Surrogate-model predictions

We ran estimated hybrid DFT (HSE06) on Ba on La's site next to N on O's site in hexagonal La2O3 [P-3m1] (remark: shallow levels aren't counted) and found that its transition level above valence band (+3/+1) is 1.85 eV.
We ran estimated hybrid DFT (HSE06) on a complex of a Te-on-As substitution and a Si-on-Ga substitution in gallium monoarsenide and found that its binding energy (positive if they attract) (Si_Ga(+1) + Te_As(+1) + 2 e⁻ → Si_Ga–Te_As(0)) is -0.25 eV.